Formula	Functional	Remark	Result
amorphous beryllium oxide/InGaAs2 heterojunction	ML-r2SCAN with hybrid band edges	a learned potential made the glass; this method failed a lab check	conduction band offset (BeO minus InGaAs2) 4.26 eV
amorphous La0.8Hf0.2O1.6/germanium heterojunction	ML-r2SCAN with hybrid band edges	a learned potential made the glass; this method failed a lab check	conduction band offset (La0.8Hf0.2O1.6 minus Ge) 2.82 eV
amorphous holmium oxide/4H-SiC heterojunction	ML-r2SCAN with hybrid band edges	a learned potential made the glass; this method failed a lab check; 4f levels left out	conduction band offset (Ho2O3 minus 4H-SiC) -0.27 eV
amorphous Zr0.8Lu0.2O1.9/germanium heterojunction	ML-r2SCAN with hybrid band edges	a learned potential made the glass; this method failed a lab check	conduction band offset (Zr0.8Lu0.2O1.9 minus Ge) 2.31 eV
amorphous Ti0.9Ba0.1O1.9/4H-SiC heterojunction	ML-r2SCAN with hybrid band edges	a learned potential made the glass; this method failed a lab check	conduction band offset (Ti0.9Ba0.1O1.9 minus 4H-SiC) -0.35 eV
amorphous Ti0.7Hf0.3O2/3C-SiC heterojunction	ML-r2SCAN with hybrid band edges	a learned potential made the glass; this method failed a lab check	conduction band offset (Ti0.7Hf0.3O2 minus 3C-SiC) 0.99 eV
amorphous Nb0.8Mg0.2O1.6N0.4 on 4H-SiC	ML-r2SCAN with hybrid band edges	a learned potential made the glass; this method failed a lab check	conduction band offset (Nb0.8Mg0.2O1.6N0.4 minus 4H-SiC) -0.60 eV
amorphous In1O1.09N0.27 on 4H-SiC	ML-r2SCAN with hybrid band edges	a learned potential made the glass; this method failed a lab check	conduction band offset (In1O1.09N0.27 minus 4H-SiC) -1.85 eV
amorphous Si0.7Y0.3O1.85 on monolayer WS2	ML-r2SCAN with hybrid band edges	a learned potential made the glass; this method failed a lab check	conduction band offset (Si0.7Y0.3O1.85 minus WS2) 2.42 eV
amorphous In0.8Si0.2O1.6/tungsten disulfide monolayer heterojunction	ML-r2SCAN with hybrid band edges	a learned potential made the glass; this method failed a lab check	conduction band offset (In0.8Si0.2O1.6 minus WS2) -0.81 eV
amorphous P2Ti2O9 on GaN	ML-r2SCAN with hybrid band edges	a learned potential made the glass; this method failed a lab check	conduction band offset (P2Ti2O9 minus GaN) 1.51 eV
amorphous La0.8Al0.2O1.5/SiGe3 heterojunction	ML-r2SCAN with hybrid band edges	a learned potential made the glass; this method failed a lab check	conduction band offset (La0.8Al0.2O1.5 minus SiGe3) 2.64 eV
amorphous Al0.8P0.2O1.7/indium phosphide heterojunction	ML-r2SCAN with hybrid band edges	a learned potential made the glass; this method failed a lab check	conduction band offset (Al0.8P0.2O1.7 minus InP) 3.58 eV
amorphous Al0.5Ge0.5O1.27N0.32 on 4H-SiC	ML-r2SCAN with hybrid band edges	a learned potential made the glass; this method failed a lab check	conduction band offset (Al0.5Ge0.5O1.27N0.32 minus 4H-SiC) 0.09 eV
amorphous Si0.8Be0.2O1.8/4H-SiC heterojunction	ML-r2SCAN with hybrid band edges	a learned potential made the glass; this method failed a lab check	conduction band offset (Si0.8Be0.2O1.8 minus 4H-SiC) 2.91 eV
amorphous La0.6Si0.4O1.7/4H-SiC heterojunction	ML-r2SCAN with hybrid band edges	a learned potential made the glass; this method failed a lab check	conduction band offset (La0.6Si0.4O1.7 minus 4H-SiC) 1.53 eV